Output of a DFT surrogate (not first-principles results).

| crystal | symmetry | system | functional | remark | result |
|---|---|---|---|---|---|
| Si$_{1-x}$Ge$_x$ (x = 0.78125)/ZnS$_{1-x}$Se$_x$ (x = 0.8125) heterojunction, coherently strained to (001)-oriented Si | - | - | ML-HSE06 + SOC | this method failed a lab check | ΔE$_c$ (ZnS$_{0.1875}$Se$_{0.8125}$ relative to Si$_{0.21875}$Ge$_{0.78125}$) 0.0 eV |
| SiPt9Zn2 | P4/mmm | (101) surface | ML-DFT (r2SCAN) | - | E$_{ads}$(F) from r2SCAN -0.6 eV |
| a-TeO$_2$-La$_2$O$_3$ (molar ratio 78.8:21.2) | - | - | ML-r²SCAN+rVV10 | a learned potential made the glass | formation energy per atom -2.0 eV/atom |
| Ca$_2$Ni$_7$AlP$_3$ | I$\bar{4}$m2 | - | ML-DFT (r2SCAN) | - | predicted band gap 0.0 eV |
| GdScAl$_2$O$_6$ | P$\bar{1}$ | - | ML-r²SCAN+rVV10 | - | bulk modulus B 180 GPa |
| fcc Au | - | isolated Sn solute atom | ML-DFT (r2SCAN) | - | solution energy relative to the elemental solute 0.1 eV |
| Ba$_2$H$_3$I | P$\bar{3}$m1 | - | ML-r²SCAN+rVV10 | - | predicted band gap 2.5 eV |
| a-HfO$_2$-Y$_2$O$_3$-Ta$_2$O$_5$ (molar ratio 74.2:21.4:4.4) | - | - | ML-r²SCAN with HSE06's shift | a learned potential made the glass; this method failed a lab check | predicted optical gap E$_{opt}$ from Tauc extrapolation 5.3 eV |
| LuHf2Sn2BiPt3 | I4mm | - | ML-DFT (r2SCAN) | - | bulk modulus B 123 GPa |
| Ca$_2$PoO$_4$ | Pbam | - | ML-DFT (r2SCAN) | - | hole effective mass m$_h$* 1.4 m0 |
| ZnGaGeAs3 | P2221 | (010) surface, from the bulk band edges | ML-r²SCAN+rVV10 | - | valence band maximum below the vacuum level 5.0 eV |
| Eu$_2$ThSi$_8$O$_{20}$ | I422 | - | ML-DFT (r2SCAN) | - | high-frequency dielectric constant 2.9 |
| Fm-3m HfN(100) on R-3m Ba3As2O8(0001) | - | - | ML-r²SCAN+rVV10 with HSE06 band edges | this method failed a lab check | Schottky barrier height for electrons 0.3 eV |
| P4mm PbTiO3(100) on C2/c SrGeO3(11-1) | - | - | ML-r²SCAN+rVV10 | this method failed a lab check | ideal work of separation (W$_{sep}$) 1.0 J m⁻² |
| K$_2$Zn$_3$SiSb$_4$ | C222 | - | ML-DFT (r2SCAN) | - | hole effective mass m$_h$* 0.4 m0 |
| Y$_2$Ho$_{21}$Tl$_7$C$_{10}$ | P4/nmm | neutral V$_{\mathrm{C}}$, in the carbon-rich limit | ML-r²SCAN+rVV10 | - | E$_f$ 1.1 eV |